# Values estimated by a neural network for known or invented materials (not first-principles results)

Compound  Symmetry  System  Theory  Remark  Result
LaPt₃  Pm-3m  point defect v_Pt (q = 0), under platinum-rich conditions  ML-DFT-PBEsol  -  formation energy 0.70 eV
AuGaSiO₅  P2₁/m  (102) surface  ML-DFT-r2SCAN  -  ionization energy 7.46 eV
In0.9375Ga0.0625As/In0.1875Al0.8125As0.5625Sb0.4375 on GaSb(001)  -  -  ML-HSE06 with spin–orbit coupling  this method failed a lab check  hole barrier from the first layer into the second -0.03 eV
Pm-3m VTc(111) on R-3m RbDyS2(0001)  -  -  ML-r²SCAN+rVV10 with HSE06 band edges  this method failed a lab check; 4f levels left out  electron barrier 2.93 eV